Machine-learning estimates, not calculations

Compound & Method & Remark & Work of separation [J/m²] \\
\hline
Cmcm HfGe2(010) on Pnma Ba3GeO(010) & surrogate r²SCAN+rVV10 & this method failed a lab check: work of separation & 1.18 \\
Imm2 Cu$_{2}$SnTe$_{3}$(101)/Fd-3m C(111) junction & surrogate r²SCAN+rVV10 & this method failed a lab check: work of separation & 2.31 \\
P63/mmc Tb(0001) on Pnma IrSi(010) & surrogate r²SCAN+rVV10 & - & 4.17 \\
P4/mbm YB$_{4}$(001)/Immm LiC(011) junction & surrogate r²SCAN+rVV10 & this method failed a lab check: work of separation & 2.35 \\
Fm-3m Fe$_{3}$Al(100)/Im-3m Cs(100) junction & surrogate r²SCAN+rVV10 & - & 0.57 \\
I4$_{1}$/amd TaBO$_{4}$(100)/Fm-3m ThO$_{2}$(110) junction & surrogate r²SCAN+rVV10 & - & 1.2 \\
P6$_{3}$/mmc AuSn(0001)/I4/mmm Ba$_{4}$Sb$_{2}$O(001) junction & surrogate r²SCAN+rVV10 & this method failed a lab check: work of separation & 1.45 \\
Cmcm HfSi$_{2}$(010)/F-43m SiC(110) junction & surrogate r²SCAN+rVV10 & this method failed a lab check: work of separation & 2.86 \\
Pbam Ru5Si3(110) on I-42d MgGeP2(110) & surrogate r²SCAN+rVV10 & this method failed a lab check: work of separation & 2.99 \\
Pm-3m SrHg(110)/R-3m PtTe(0001) junction & surrogate r²SCAN+rVV10 & - & 1.25 \\
P6/mmm SrPd$_{5}$(0001)/I-42d CuGaS$_{2}$(103) junction & surrogate r²SCAN+rVV10 & this method failed a lab check: work of separation & 2.04 \\
Fm-3m Cs$_{2}$TeCl$_{6}$(110)/Fm-3m GeTe(111) junction & surrogate r²SCAN+rVV10 & - & 0.25 \\